Values estimated by a neural network for real and hypothetical materials (not simulated directly):

amorphous indium magnesium zinc gallium oxide (Mg/(In+Mg+Zn+Ga) = 0.29, Zn/(In+Mg+Zn+Ga) = 0.19, Ga/(In+Mg+Zn+Ga) = 0.05) by ML-r2SCAN meta-GGA (remark: a learned potential made the glass) => static k value 13.6
amorphous tantalum germanium lanthanum oxide (Ge/(Ta+Ge+La) = 0.32, La/(Ta+Ge+La) = 0.19) by ML-r2SCAN meta-GGA (remark: a learned potential made the glass) => static k value 15.1
amorphous zirconium lutetium aluminum tantalum oxide (Lu/(Zr+Lu+Al+Ta) = 0.29, Al/(Zr+Lu+Al+Ta) = 0.08, Ta/(Zr+Lu+Al+Ta) = 0.05) by ML-r2SCAN meta-GGA (remark: a learned potential made the glass) => static k value 19.8
amorphous zirconium tantalum aluminum silicon oxide (Ta/(Zr+Ta+Al+Si) = 0.35, Al/(Zr+Ta+Al+Si) = 0.08, Si/(Zr+Ta+Al+Si) = 0.05) by ML-r2SCAN meta-GGA (remark: a learned potential made the glass) => static k value 19.2
amorphous In74Ga19Zn7 oxide by ML-r2SCAN meta-GGA (remark: a learned potential made the glass) => static k value 15.3
amorphous Sr-S-Si (22 at.% S and 15 at.% Si, balance Sr) by ML-r2SCAN meta-GGA (remark: a learned potential made the glass) => static k value 14.9
amorphous silicon tantalum oxide (Ta/(Si+Ta) = 0.39) by ML-r2SCAN meta-GGA (remark: a learned potential made the glass) => static k value 7.47
amorphous P oxynitride with 48% N by ML-r2SCAN meta-GGA (remark: a learned potential made the glass) => static k value 6.41
amorphous La94Zr6 oxynitride with 39% N by ML-r2SCAN meta-GGA (remark: a learned potential made the glass) => static k value 28.2
amorphous Al59La32Si9 oxide by ML-r2SCAN meta-GGA (remark: a learned potential made the glass) => static k value 13.3
amorphous Al62Ta31P7 oxide by ML-r2SCAN meta-GGA (remark: a learned potential made the glass) => static k value 10.3
amorphous tungsten aluminum titanium oxide (Al/(W+Al+Ti) = 0.34, Ti/(W+Al+Ti) = 0.12) by ML-r2SCAN meta-GGA (remark: a learned potential made the glass) => static k value 8.9